Formula & Symmetry & Case & Method & Remark & Result \\
\hline
tetragonal Mg$_4$CdS$_5$ & I$\bar{4}$ & $\mathrm{Li_{Cd}}$, in the growth that favours it most & ML-r²SCAN+rVV10 with HSE06 band edges & further charges may be stable & formation energy for E$_F$ in the middle of the band gap 0.29 eV \\
orthorhombic Li$_2$PbTa$_2$O$_7$ & Cmcm & - & ML-r²SCAN & - & ε$_∞$ 4.92 \\
orthorhombic CaBi$_{11}$Rh$_6$ & Cmcm & - & ML-LDA & - & enthalpy of formation -0.24 eV/atom \\
GaAs/amorphous ZrO$_{1.45}$N$_{0.36}$ interface & - & - & ML-r²SCAN with hybrid band edges & a learned potential made the glass; this method failed a lab check & conduction band offset (Zr$_1$O$_{1.45}$N$_{0.36}$ relative to GaAs) 1.06 eV \\